Surrogate-model predictions

Calculations on a Li substitutional on B next to the H interstitial (Li_B–H_i) in BN (boron nitride) (F-43m, #216) with estimated HSE06 yield a complex binding energy for Li_B^{0} + H_i^{+1} -> (Li_B–H_i)^{+1} (> 0 is attractive) of 2.18 eV.